Estimates, from a fitted model

# ML-estimated C12 [GPa]; ML-estimated modulus of rigidity [gigapascals]
ZnV4Na2S12 is 21 15.6
molybdenum monocarbide is 220 238
Gd2GeF2 is 52 41.3
CsKF2 is 15 13.4
DyZn2 is 38 39.5
Re0.76Ru0.24 is 260 188
Ni0.04Co4.96Ge3 is 120 75
ZnMg is 39 27.7
OB1.9Cr0.1 is 78 87
Pt0.9Ru0.1 is 210 73
Ni0.9465Re0.0535 is 160 86
Nb6.94Fe6.06 is 120 82
Co2LuB2C is 160 82
Ga2Ni2TaC is 130 72
Al2CoTe4 is 24 18.6
cubic TiGa (space group Fm-3m, No. 225) is 80 75
Fe0.87Ni0.13 is 130 68
Al0.8Co6.32W0.748Au0.132 is 160 93
K2Ca2SRhF7 is 32 27.4
LiCe2As3 is 36 36.8
Sn3Ni is 49 34.8
Fe2CoAl is 150 89
Fe0.98Ni0.02 is 130 78